Rough figures, taken from calculations and perturbed at random.

For the Si-site C impurity in the amorphous overlayer of Ti0.33(Si,Ge)0.67/Si0.5Ge0.5 contact sample #2 (site #2, neighbors Ti ×2, Ge ×1, Si ×2), the change in electron barrier height (ΔΦ_B,n) at the approximate r²SCAN (VASP, relaxed) level of theory is about -0.15 eV.
The short answer is that the approximate r²SCAN (VASP, relaxed) change in electron barrier height (ΔΦ_B,n) for Se replacing Ge in layer 1 at an amorphous Ti0.50(Si,Ge)0.50 contact to Si0.5Ge0.5 (sample 2, site 2, nearest neighbours: 3 Ti, 2 Ge, 1 Si) is 0.1 eV.
Checked the approximate r²SCAN (VASP, unrelaxed, k points: 4) change in electron barrier height (ΔΦ_B,n) for P substituting for Si in plane 5 (site 1, 4 Si neighbors) at the a-Ti0.50Si0.50/Si interface, sample 17 and got about -0.9 eV.
Using approximate r²SCAN (Ansatz, on VASP's structure, k points: 4), we find that the change in electron barrier height (ΔΦ_B,n) for a substitutional gallium impurity at the amorphous-Ti0.50Si0.50-on-Si contact (sample 15, atomic plane 1, Si site 3, first shell of 2 Ti and 3 Si) is about 0.11 eV.
The change in electron barrier height (ΔΦ_B,n) for Sb_Si on the film side of the a-Ti0.62(Si,Ge)0.38/Si0.5Ge0.5 interface (sample 3, site 1, coordination: 4 Ti + 3 Ge), according to approximate HSE06 + spin-orbit coupling, is -0.08 eV.
Modelling Ga replacing Ge at site 6 of an amorphous Ti0.33(Si,Ge)0.67 film in contact with Si0.5Ge0.5 (sample 3, coordination: 3 Ti, 1 Ge, 2 Si) with approximate r²SCAN (Ansatz, unrelaxed, k points: 4), one finds that the change in electron barrier height (ΔΦ_B,n) is about 0.10 eV.
The approximate r²SCAN (VASP, unrelaxed) result for the change in electron barrier height (ΔΦ_B,n) of Al substituting for Si in plane 2 (site 1, 4 Si neighbors) at the a-Ti0.50Si0.50/Si interface, sample 6 is 0.20 eV.
Applied to Se for Si in plane 3 (site 1, with 2 Ge and 2 Si as neighbours) at a contact of amorphous Ti0.50(Si,Ge)0.50 on Si0.5Ge0.5, wide sample 1, approximate r²SCAN (VASP, relaxed) gives the change in electron barrier height (ΔΦ_B,n) as -0.47 eV.
The approximate HSE06 + spin-orbit coupling functional places the change in electron barrier height (ΔΦ_B,n) for As substituting for Si in plane 4 (site 1, 4 Si neighbors) at the a-Ni0.50Si0.50/Si interface, sample 1 at -0.9 eV.
We consider Ga-doped a-Ti0.50(Si,Ge)0.50/Si0.5Ge0.5 contact sample 11 (dopant on Si site 1, plane 1, coordination: 2 Ge + 2 Si), for which the approximate r²SCAN (VASP, relaxed) change in electron barrier height (ΔΦ_B,n) is about 0.60 eV.
The change in electron barrier height (ΔΦ_B,n) that approximate HSE06 + spin-orbit coupling assigns to aluminum incorporated on the silicon site surrounded by 1 Ti, 2 Ge and 2 Si (plane 2, site 2) in sample 2 of Si0.5Ge0.5 contacted with amorphous Ti0.50(Si,Ge)0.50 is about 0.07 eV.
For the change in electron barrier height (ΔΦ_B,n) for B substituting for Si in plane 3 (site 1, 4 Si neighbors) at the a-Ti0.50Si0.50/Si interface, sample 23, the approximate HSE06 + spin-orbit coupling value is about 0.5 eV.
For the arsenic impurity occupying germanium site 3 in plane 4, surrounded by 1 Ge and 3 Si, at an amorphous Ti0.50(Si,Ge)0.50 contact on Si0.5Ge0.5 (sample 6), the approximate r²SCAN (VASP, relaxed, k points: 4) change in electron barrier height (ΔΦ_B,n) is about -0.63 eV.
In this work, the change in electron barrier height (ΔΦ_B,n) for Ga-doped a-Ti0.50(Si,Ge)0.50/Si0.5Ge0.5 contact sample 4 (dopant on Si site 1, plane 3, coordination: 3 Ge + 1 Si) at the approximate HSE06 (VASP, unrelaxed) level is about 0.42 eV.
The change in electron barrier height (ΔΦ_B,n) that approximate HSE06 + spin-orbit coupling assigns to a substitutional selenium impurity at the amorphous-Ti0.50Si0.50-on-Si contact (sample 14, atomic plane 1, Si site 3, first shell of 4 Ti and 2 Si) is about -0.02 eV.
According to approximate r²SCAN (Ansatz, on VASP's structure, k points: 4), the change in electron barrier height (ΔΦ_B,n) for B-doped a-Ti0.62(Si,Ge)0.38/Si0.5Ge0.5 contact sample 1 (dopant on Si site 2, plane 4, coordination: 2 Ge + 2 Si) equals 0.6 eV.
For reference, the approximate r²SCAN (VASP, unrelaxed, k points: 2) change in electron barrier height (ΔΦ_B,n) for B-doped a-Ti0.50(Si,Ge)0.50/Si0.5Ge0.5 contact sample 13 (dopant on Si site 1, plane 2, coordination: 1 Ge + 3 Si) is 0.12 eV.
When P for Si in plane 4 (site 1, with 4 Si as neighbours) at a contact of amorphous Ti0.50Si0.50 on Si, sample 7 is treated with approximate r²SCAN (VASP, relaxed), the change in electron barrier height (ΔΦ_B,n) is about -0.51 eV.
